# Output of a DFT surrogate for materials that may not exist (not simulated directly)

[ML-r²SCAN+rVV10] film of RbErS2(0001) (R-3m) on AgInS2(110) (I-42d) (remark: this method failed a lab check): work of separation = 0.3 J/m²
[ML-r²SCAN+rVV10] film of Ti5Al2C3(0001) (R-3m) on Zn2SnO4(011) (Imma) [spinel (111)], fit 4 (remark: this method failed a lab check): work of separation = 3.9 J/m²
[ML-r²SCAN+rVV10] film of ZnTe(110) (F-43m) on ZrCl2(0001) (R3m) (remark: this method failed a lab check): work of separation = 0.2 J/m²
[ML-r²SCAN+rVV10] film of SrNb2O6(010) (P21/c) on MgO(100) (Fm-3m) (remark: this method failed a lab check): work of separation = 1.1 J/m²
[ML-r²SCAN+rVV10] Fd-3m TiW(110) [bcc (110)] on I-42d CuGaS2(101) (remark: this method failed a lab check): work of separation = 2.8 J/m²
[ML-r²SCAN+rVV10] P4mm BaTiO3(110) on Pmc21 ScAlN2(110) [wurtzite (10-10)] (remark: this method failed a lab check): work of separation = 1.6 J/m²
[ML-r²SCAN+rVV10] film of WO3(001) (P4/nmm) on GeTe(100) (Fm-3m) (remark: this method failed a lab check): work of separation = 0.5 J/m²
[ML-r²SCAN+rVV10] film of TiO2(112) (I41/amd) on HfRu(110) (Pm-3m) (remark: this method failed a lab check): work of separation = 2.6 J/m²
[ML-r²SCAN+rVV10] Pm-3m FeRh(100) on Fd-3m Ge(111) (remark: this method failed a lab check): work of separation = 3.2 J/m²
[ML-r²SCAN+rVV10] film of Th(111) (Fm-3m) on SrO(100) (Fm-3m) (remark: this method failed a lab check): work of separation = 0.9 J/m²
[ML-r²SCAN+rVV10] film of NbN(100) (Fm-3m) on NiSi(001) (Pnma) (remark: this method failed a lab check): work of separation = 2.2 J/m²
[ML-r²SCAN+rVV10] film of Ba3V2O8(01-12) (R-3m) on Zr3GeO8(101) (I-42m) (remark: this method failed a lab check): work of separation = 1.6 J/m²
[ML-r²SCAN+rVV10] F-43m ZnSe(100) on P63/mmc Ru(0001) (remark: this method failed a lab check): work of separation = 2.4 J/m²
[ML-r²SCAN+rVV10] film of BaS(100) (Fm-3m) on La2O2S(01-11) (P-3m1) (remark: this method failed a lab check): work of separation = 0.6 J/m²
[ML-r²SCAN+rVV10] film of Na(111) (Im-3m) on Cd(0001) (P63/mmc) (remark: this method failed a lab check): work of separation = 0.8 J/m²
[ML-r²SCAN+rVV10] Fm-3m Ir(100) on Immm RbO(001), fit 2 (remark: this method failed a lab check): work of separation = 0.8 J/m²
[ML-r²SCAN+rVV10] film of Nb2AlC(0001) (P63/mmc) on PbTe(111) (Fm-3m) (remark: this method failed a lab check): work of separation = 2.4 J/m²
[ML-r²SCAN+rVV10] film of CaSnO3(001) (Pnma) on MgTi2O5(001) (Cmcm) (remark: this method failed a lab check): work of separation = 1.6 J/m²
[ML-r²SCAN+rVV10] film of SrMg2As2(0001) (P-3m1) on GdGaO3(001) (Pnma) (remark: this method failed a lab check): work of separation = 1.2 J/m²
[ML-r²SCAN+rVV10] film of InP(110) (F-43m) on Cu(110) (Fm-3m), fit 4 (remark: this method failed a lab check): work of separation = 2.0 J/m²
[ML-r²SCAN+rVV10] film of NaCl(100) (Fm-3m) on TiN(100) (Fm-3m) (remark: this method failed a lab check): work of separation = 0.4 J/m²
[ML-r²SCAN+rVV10] film of AlInN2(100) (Pmc21) [wurtzite (11-20)] on NbGa3(001) (I4/mmm) (remark: this method failed a lab check): work of separation = 2.7 J/m²
[ML-r²SCAN+rVV10] film of C(0001) (P63/mmc) on BaTiO3(110) (P4mm) (remark: this method failed a lab check): work of separation = 0.3 J/m²
[ML-r²SCAN+rVV10] film of Bi2In4S9(001) (P21/m) on ZnO(10-10) (P63mc) (remark: this method failed a lab check): work of separation = 1.0 J/m²